Fm-3m Al(111) on Pnma SrY2O4(100); ML-r2SCAN+rVV10 (remark: this method failed a lab check); ideal work of separation (W_sep) 0.84 J m-2